| Compound | Symmetry | Theory | Poisson's ratio |
|---|---|---|---|
| Sr7Cu16HgO24 | Pmm2 | ML-r2SCAN+U | 0.310 |
| triclinic BaBiO4Sc | P-1 | ML-DFT (r2SCAN) | 0.264 |
| monoclinic AgScTe2 | C2/m | ML-DFT (r2SCAN) | 0.311 |
| monoclinic Cr2Li3MnSe6 | C2/m | ML-r2SCAN+rVV10 | 0.264 |
| ScPtSb | F-43m | ML-DFT (r2SCAN) | 0.291 |
| tetragonal AlIr7Sc5V4 | P4/nmm | ML-DFT (r2SCAN) | 0.297 |
| V6Mo5Rh | Immm | ML-DFT (r2SCAN) | 0.327 |
| monoclinic La2RhSn2 | C2/m | ML-DFT (r2SCAN) | 0.323 |
| hexagonal Dy6SbSe2 | P-62m | ML-r2SCAN+rVV10 | 0.266 |
| monoclinic AsCsSe2 | P2_1/c | ML-r2SCAN+rVV10 | 0.303 |
| orthorhombic IrSiV2 | Immm | ML-DFT (r2SCAN) | 0.290 |
| hexagonal Co2GaNb | P6_3/mmc | ML-DFT (r2SCAN) | 0.288 |
| Re3N3C | Fd-3m | ML-DFT (r2SCAN) | 0.257 |
| Ba2PdCuP2 | P-6m2 | ML-DFT (r2SCAN) | 0.274 |
| monoclinic Ca4LaPt5 | Cc | ML-DFT (r2SCAN) | 0.331 |
| orthorhombic LaPd10Sr | Pmmm | ML-DFT (r2SCAN) | 0.340 |
| CuTiO3 | C2/m | ML-DFT (r2SCAN) | 0.324 |
| monoclinic Al5Ga2MgPt4Tb8 | Cm | ML-DFT (r2SCAN) | 0.281 |
| BaZnS2 | Pm | ML-r2SCAN+rVV10 | 0.296 |
| tetragonal Au3Ba2Ge4Mg | P-4m2 | ML-r2SCAN+rVV10 | 0.296 |
| tetragonal As5BaPd4 | P4/mmm | ML-DFT (r2SCAN) | 0.368 |
| cubic Ge20LaTi2 | Fd-3m | ML-DFT (r2SCAN) | 0.222 |
| tetragonal CaCo4Pd5 | P4/mmm | ML-DFT (r2SCAN) | 0.326 |
| LaOI | P4/nmm | ML-r2SCAN+rVV10 | 0.225 |